{"compound": "Ti8Al5CoNiPt3", "space_group": "P312", "method": "ML-r2SCAN", "bulk modulus K [GPa]": 156}
{"compound": "YMn2Ni", "space_group": "P4/nmm", "method": "ML-r2SCAN", "bulk modulus K [GPa]": 80}
{"compound": "Cu4O(AsO4)2", "space_group": "P21/c", "method": "ML-r2SCAN+U", "bulk modulus K [GPa]": 94}
{"compound": "BaCaTi9Ga4Ir", "space_group": "P-4m2", "method": "ML-r2SCAN+rVV10", "bulk modulus K [GPa]": 72}